Estimated by a model fitted to DFT

{"formula": "CuAu(101)/C-terminated tungsten carbide-type WC(0001)", "xc": "ML-r2SCAN+rVV10", "remark": "this method has passed no lab check, and failed one on pairs that react", "work of separation [J/m^2]": 3.27}
{"formula": "Cu(001)/MnP-type PtSi(111)", "xc": "ML-r2SCAN+rVV10", "remark": "this method has passed no lab check, and failed one on pairs that react", "work of separation [J/m^2]": 2.94}
{"formula": "Cmcm NiB(111) on Pm-3m TbHg(110)", "xc": "ML-r2SCAN+rVV10", "work of separation [J/m^2]": 2.82}
{"formula": "AuSn(0001) grown on HfN(100)", "xc": "ML-r2SCAN+rVV10", "work of separation [J/m^2]": 1.91}
{"formula": "Cu₃TaSe₄(110) grown on Rb₂PbCl₆(110)", "xc": "ML-r2SCAN+rVV10", "work of separation [J/m^2]": 0.3}
{"formula": "MgS(100) grown on BaO(100)", "xc": "ML-r2SCAN+rVV10", "work of separation [J/m^2]": 0.42}
{"formula": "P-31c Ti3O(10-10) on Fd-3m ZrW2(111)", "xc": "ML-r2SCAN+rVV10", "work of separation [J/m^2]": 4.92}
{"formula": "P63/mmc Cd(10-10) on Pca21 Bi2MoO6(110)", "xc": "ML-r2SCAN+rVV10", "remark": "this method failed a lab check: work of separation", "work of separation [J/m^2]": 0.61}
{"formula": "W₂B(211) grown on TiN(100)", "xc": "ML-r2SCAN+rVV10", "work of separation [J/m^2]": 2.65}
{"formula": "Ga(100) grown on TaN(101̄1) [P6̄m2]", "xc": "ML-r2SCAN+rVV10", "work of separation [J/m^2]": 3.21}
{"formula": "SrO(100) grown on cubic CdS(100)", "xc": "ML-r2SCAN+rVV10", "work of separation [J/m^2]": 0.84}
{"formula": "Pt₃Sn(111)/MnP-type NiGe(011)", "xc": "ML-r2SCAN+rVV10", "remark": "this method has passed no lab check, and failed one on pairs that react", "work of separation [J/m^2]": 2.59}
{"formula": "P6/mmm LaGa2(10-12) on R-3m KLaO2(10-14)", "xc": "ML-r2SCAN+rVV10", "remark": "this method failed a lab check: work of separation", "work of separation [J/m^2]": 0.88}
{"formula": "Ti₂O(011̄1) grown on PbBr₂(001)", "xc": "ML-r2SCAN+rVV10", "remark": "this method failed a lab check: work of separation", "work of separation [J/m^2]": 1.23}
{"formula": "La(001)/antifluorite-type Na₂O(110)", "xc": "ML-r2SCAN+rVV10", "remark": "this method failed a lab check: a work of adhesion's change between two substrates", "work of separation [J/m^2]": 1.36}
{"formula": "P63/mmc Ti2AlC(0001) on Pm-3m CoAl(100)", "xc": "ML-r2SCAN+rVV10", "work of separation [J/m^2]": 5.76}
{"formula": "R-3c Ga2O3(0001) on P63/mmc MoS2(0001)", "xc": "ML-r2SCAN+rVV10", "work of separation [J/m^2]": 0.46}
{"formula": "Ibam SiS2(010) on Fm-3m LiCl(100)", "xc": "ML-r2SCAN+rVV10", "work of separation [J/m^2]": 0.16}
{"formula": "P4/mbm Hf3Si2(100) on Cmcm Pd3Te2(010)", "xc": "ML-r2SCAN+rVV10", "work of separation [J/m^2]": 3.45}
{"formula": "KI(100) grown on InSe(0001) [P6₃/mmc]", "xc": "ML-r2SCAN+rVV10", "work of separation [J/m^2]": 0.2}
{"formula": "R-3c NaNO3(10-11) on F-43m BeSe(110)", "xc": "ML-r2SCAN+rVV10", "work of separation [J/m^2]": 0.19}
{"formula": "P63/mmc SrCuAs(10-10) on Fd-3m ZnRh2O4(100)", "xc": "ML-r2SCAN+rVV10", "work of separation [J/m^2]": 2.24}
{"formula": "Pt₃Te₄(0001) grown on AuZn(110)", "xc": "ML-r2SCAN+rVV10", "work of separation [J/m^2]": 0.91}
{"formula": "SrSn₂As₂(0001) grown on MgS(100)", "xc": "ML-r2SCAN+rVV10", "remark": "this method failed a lab check: work of separation", "work of separation [J/m^2]": 0.37}